Output of a DFT surrogate for real and hypothetical materials (not first-principles results)

Ba6PtSb2N [P3m1] by ML-r2SCAN+rVV10 → formation enthalpy -0.96 eV/atom
LiTl3Be2Br9 [P-3m1, trigonal] by ML-r2SCAN+U → formation enthalpy -1.05 eV/atom
LiMg2Ga [Fm-3m, cubic] by ML-r²SCAN → formation enthalpy -0.18 eV/atom
Zr4SbN2S [Pmmm, orthorhombic] by ML-r²SCAN → formation enthalpy -1.46 eV/atom